Rough figures, taken from calculations and perturbed at random

Formula  Space group  System  Theory  Remark  Result
o-HfO2  Pca21  single Hf vacancy adjacent to a vacant O site  approximate HSE06  the host may rearrange around v_Hf–v_O(+2); a lower state of v_Hf–v_O(+2) may be missing; v_Hf(0) can rearrange into a lower defect; the host may rearrange around v_Hf(0); v_Hf can rearrange into a lower defect  binding energy of the +2 complex 1.44 eV
wurtzite GaN  P63mc  As on N's site next to Fe on Ga's site  approximate HSE06  -  reaction energy gain for As_N(0) + Fe_Ga(-1) → As_N–Fe_Ga(-1) 0.92 eV
diamond cubic Si  -  S substituting for Si paired with an extra, interstitial Ni atom  approximate HSE06  -  defect-pair binding energy for S_Si(0) + Ni_i(0) → S_Si–Ni_i(0) 0.51 eV
beta-Ga2O3  C2/m  substitutional Ge on the Ga sublattice paired with Sn substituting for Ga  approximate HSE06  -  binding energy (positive if they attract) (Fermi level at the conduction band's bottom) -0.43 eV
wurtzite ZnO  -  complex of Al in place of one Zn atom and a Li_Zn substitution  approximate HSE06  a level of Li_Zn(0) may be missing; Li_Zn probably holds its hole too weakly here  binding energy for all-neutral constituents 2.58 eV
wurtzite AlN  P63mc  empty Al lattice site paired with the V_N defect at nearest-neighbour distance  approximate HSE06  v_Al can rearrange into a lower defect  neutral-state association energy 5.47 eV